A fitted model's guesses for real and hypothetical materials:

Calculations on the TiC10 (041) surface (Cmmm) with ML-DFT-r2SCAN yield a work function Φ of 4.25 eV.